Estimated by a model fitted to DFT

estimated hybrid DFT (HSE06) gives W migration by the interstitial mechanism in TiO2 (P42/mnm) (rutile, charge +4) a migration barrier of 1.81 eV.
ML-predicted hybrid DFT (HSE06) gives interstitial arsenic (As_i) diffusion in polar orthorhombic HfO2 (+3 charge state) a migration barrier of 2.23 eV.